glassy Ge–Te (42 at.% Ge and 58 at.% Te) by ML-r2SCAN+D3 (remark: a learned potential made the glass) → ΔE_form 0.0 eV/atom
non-crystalline Co–W–P (65 at.% Co, 10 at.% W and 25 at.% P) by ML-r2SCAN (remark: a learned potential made the glass; the modulus is about 15% above a fully relaxed glass's) → E-modulus 181 GPa
tetragonal Gd-Cu-Sn-Pd compound GdCu3SnPd5 (#139) by ML-r2SCAN → plasma frequency 4.2 eV
monoclinic lithium manganese plutonium sulfide Li3Mn2PuS6 (#12), (021)-oriented surface by ML-r2SCAN → work function Φ 5.0 eV